LaIr5/diamond(110) / ML-r²SCAN with HSE06 band edges (remark: this method failed a lab check) / Schottky barrier to the conduction band: 4.09 eV
V3Hf (Pm-3m, cubic) / ML-r²SCAN / elastic shear modulus: 44.7 GPa